Approximate values: calculated results with some random noise added.

The entry for LaOBr on SnS2 (remark: this method failed a lab check: barrier for holes) records the approximate r2SCAN+rVV10 with HSE06 band edges valence-band offset (bottom layer minus the top layer) as 0.5 eV.
With approximate r2SCAN+rVV10 with HSE06 band edges, the valence-band offset (bottom layer minus the top layer) for a PbBi2Te4/SnSe2 van der Waals heterostructure (remark: this method failed a lab check: barrier for holes) is -0.65 eV.
Entry for a SnSe2/SnS2 van der Waals heterostructure (remark: this method failed a lab check: barrier for holes): approximate r2SCAN+rVV10 with HSE06 band edges valence-band offset (bottom layer minus the top layer) = -1.18 eV.
With the approximate r2SCAN+rVV10 with HSE06 band edges functional, the valence-band offset (bottom layer minus the top layer) for a BiClTe/GaS van der Waals heterostructure (remark: this method failed a lab check: barrier for holes) works out to about -1.14 eV.
